Zr₃RhGa₃ [C2/m]
functional: ML-r2SCAN
abs. cross section per particle volume (small sphere in water, 700–1350 nm): 5.9 μm²/μm³

Ge6Mo3As7 [P1]
functional: ML-r2SCAN+rVV10
abs. cross section per particle volume (small sphere in water, 700–1350 nm): 2.0 μm²/μm³

MgRh₂Ga₂ [P4/nmm]
functional: ML-r2SCAN
abs. cross section per particle volume (small sphere in water, 700–1350 nm): 5.0 μm²/μm³

HfMg₅₆Sc₃Pd₄ [Fm3̄m]
functional: ML-r2SCAN
abs. cross section per particle volume (small sphere in water, 700–1350 nm): 2.3 μm²/μm³

Zn₃Au₅ [Cmmm]
functional: ML-r2SCAN
abs. cross section per particle volume (small sphere in water, 700–1350 nm): 1.8 μm²/μm³

Sc₂IrAgGa₄ [Amm2]
functional: ML-r2SCAN
abs. cross section per particle volume (small sphere in water, 700–1350 nm): 5.2 μm²/μm³

Ca₆Cr₈Ni₃N₁₃ [Amm2]
functional: ML-r2SCAN
abs. cross section per particle volume (small sphere in water, 700–1350 nm): 6.3 μm²/μm³

ZnCu₃IrRh₁₅ [Pmmn]
functional: ML-r2SCAN
abs. cross section per particle volume (small sphere in water, 700–1350 nm): 1.7 μm²/μm³

HfNi₂Zn [P6₃/mmc]
functional: ML-r2SCAN
abs. cross section per particle volume (small sphere in water, 700–1350 nm): 5.8 μm²/μm³

Lu₂Hf₂NbTl₂W [Cmcm]
functional: ML-r2SCAN
abs. cross section per particle volume (small sphere in water, 700–1350 nm): 4.9 μm²/μm³

Ti₂IrB₃ [P3̄m1]
functional: ML-r2SCAN
abs. cross section per particle volume (small sphere in water, 700–1350 nm): 4.5 μm²/μm³

Ba₂Pd₃AgGa₄ [P4̄m2]
functional: ML-r2SCAN
abs. cross section per particle volume (small sphere in water, 700–1350 nm): 4.5 μm²/μm³

Sc₃Sn₂Ga₉ [Immm]
functional: ML-r2SCAN
abs. cross section per particle volume (small sphere in water, 700–1350 nm): 3.0 μm²/μm³

TiCrIr₆ [P6̄m2]
functional: ML-r2SCAN
abs. cross section per particle volume (small sphere in water, 700–1350 nm): 3.5 μm²/μm³

Ca4AuSn3 [Pmm2]
functional: ML-r2SCAN
abs. cross section per particle volume (small sphere in water, 700–1350 nm): 7.1 μm²/μm³

ZrRh₂Si₄ [Pnma]
functional: ML-r2SCAN
abs. cross section per particle volume (small sphere in water, 700–1350 nm): 4.5 μm²/μm³